Rough figures, taken from calculations and perturbed at random

approximate HSE06 run on wurtzite gallium nitride (space group P6_3mc), gallium vacancy defect finished: transition level above valence band (+1/0) = 0.52 eV